A fitted model's guesses for known or invented materials (not simulated directly):

ML-r²SCAN+rVV10 predicts that Sr4As2O [Cmce, No. 64] has a vibrational free energy (298 K) of -40 meV/atom.